Surrogate-model predictions

An antimony-for-silicon substitution paired with a silicon monovacancy in 4H-SiC was studied in ML-predicted DFT-HSE06, where its pair binding energy (E_F at the CBM, energy released on pairing) equals 2.01 eV.